the interface of AgTaO₃ with KₓAg₁₋ₓNbO₃ (x = 0.5) on PbTiO₃(001) was studied in an ML model of a dielectric-dependent hybrid + SOC (remark: this method failed a lab check), where its conduction band offset (K₀.₅Ag₀.₅NbO₃ relative to AgTaO₃) equals -0.78 eV.

Within ML-DFT-r2SCAN, amorphous Co45Zr37Na18 (remark: a learned potential made the glass) is found to have a formation energy relative to the pure elements of 0.12 eV/atom.

Within ML-G0W0 with spin-orbit coupling, CdTbNaTe₂S (space group Cm) (remark: 4f levels left out) is found to have a predicted band gap of 2.50 eV.

Within ML-r2SCAN with HSE06 band edges, MoAl5 on SiGe(110) (remark: this method failed a lab check) is found to have a φ_Bn of 0.67 eV.

Within an ML model of a learned potential, melt-quenched amorphous Ge₂₃S₂₄Te₅₃ is found to have a dens. of 4.58 g/cm3.

Within ML-r2SCAN+rVV10, amorphous Ta65Cr35 oxide (remark: a learned potential made the glass) is found to have a tensile modulus of 76 GPa.

Within ML-HSE06 + SOC, the interface of Si₁₋ₓGeₓ (x = 0.34375) with Si₁₋ₓGeₓ (x = 0.96875) on Ge(110) (remark: this method failed a lab check) is found to have a conduction band offset (Si₀.₀₃₁₂₅Ge₀.₉₆₈₇₅ relative to Si₀.₆₅₆₂₅Ge₀.₃₄₃₇₅) of 0.23 eV.

Within ML-DFT-r2SCAN, crystalline Zr3ScN4 on amorphous Al2O3 with 2 O/nm² between them (remark: a learned potential made the glass; this method failed a lab check) is found to have a Φ_m,eff of 3.92 eV.

Within ML-DFT-r2SCAN, Ga₈Ti₉MgO₅ (space group P3m1) is found to have a bulk modulus of 134 GPa.

Within ML-r2SCAN+U, W₄MgLu₇O₂₄ (space group P1) is found to have a bulk modulus of 162 GPa.

Sr₄SiN₄(100) surface (space group C2/c) was studied in ML-DFT-r2SCAN, where its surface energy σ equals 0.75 J/m^2.

Ca2Ta5O9 (space group F-43m) was studied in ML-DFT-r2SCAN, where its formation energy per atom equals -2.76 eV/atom.

The (21-30) surface of Sc6Sn10Ru5Pt9 (space group P63mc) was studied in ML-DFT-r2SCAN, where its work function equals 4.23 eV.

melt-quenched amorphous Sn₀.₅₅Al₀.₃₆In₀.₀₉O₁.₇₇₅ was studied in ML-r2SCAN+rVV10 (remark: a learned potential made the glass), where its formation energy relative to the pure elements equals -2.22 eV/atom.

amorphous Si48Zr27Mo25 oxynitride with 46% N was studied in ML-DFT-r2SCAN (remark: a learned potential made the glass), where its dielectric constant κ (static) equals 15.1.

the V₅Si₃/H-terminated diamond(111) interface was studied in ML-DFT-r2SCAN, where its interface energy E_int equals 1.59 J/m^2.

Within ML-r2SCAN+rVV10, the F4̄3m ZnSe(110)/F4̄3m SiC(110) interface (remark: this method failed a lab check) is found to have a W_sep of 1.36 J/m^2.

AlGaRu₂ (space group P4/mmm) was studied in ML-DFT-r2SCAN, where its Drude plasma frequency calculated with r2SCAN equals 7.30 eV.

Ga₂AuPdLa (space group P2/m) was studied in ML-DFT-r2SCAN, where its Drude plasma frequency equals 4.54 eV.

Fm-3m KCl(110) on I-42m Zr3GeO8(101) was studied in ML-r2SCAN+rVV10 (remark: this method failed a lab check), where its W_sep equals 0.83 J/m^2.

AgNi₇Hf₁₂(100) surface (space group Pmma) was studied in ML-DFT-PBEsol, where its surface energy σ equals 2.03 J/m^2.

An Au_As center in Ge₂SiAs₃ (space group C2/m) (at the chemical potential limit most favorable to the defect) was studied in ML-r2SCAN+rVV10 with HSE06 band edges (remark: further charges may be stable), where its formation energy ΔE_f with the Fermi level at the center of the bandgap equals 1.41 eV.

amorphous Sn54S26Se20 was studied in ML-r2SCAN+rVV10 (remark: a learned potential made the glass), where its tensile modulus equals 30.2 GPa.

Within ML-DFT-r2SCAN, the NiB/Cd₂SeTe(001) interface is found to have an interface energy E_int of 1.04 J/m^2.

Within ML-DFT-r2SCAN, MgSbAsPd6Au (space group R-3m) is found to have a bulk modulus of 136 GPa.

Within ML-DFT-r2SCAN, Ni on P's site in InP (space group F-43m) (remark: further charges may be stable) is found to have a (-1/0) CTL above the VBM of 0.73 eV.

Cu₁₅LaCa₄Te₁₃ (space group I4/m) was studied in ML-DFT-r2SCAN, where its predicted band gap equals 0.60 eV.

Within ML-DFT-r2SCAN, FeRu3 (space group Fm-3m) (remark: without LO-TO splitting) is found to have an ω_max(Γ) of 231 cm^-1.

Within ML-r2SCAN+rVV10, Fm-3m Pt(100) on I-42d CuAlS2(110) (remark: this method failed a lab check) is found to have a W_sep of 2.12 J/m^2.

Within ML-DFT-r2SCAN, Hf4AgHg (space group P4/mmm) is found to have a bulk resistivity at room temperature of 30.6 uOhm cm.

Within ML-r2SCAN with HSE06's shift, melt-quenched amorphous Ta₀.₈₇Y₀.₁₃O₂.₃₇ (remark: a learned potential made the glass; this method failed a lab check) is found to have a predicted Tauc gap of 4.70 eV.

Cd₃RhY₁₀(101̄5) surface (space group P6₃/mmc) was studied in ML-RPBE, where its RPBE-calculated oxygen adsorption energy ΔE_O* equals -3.57 eV.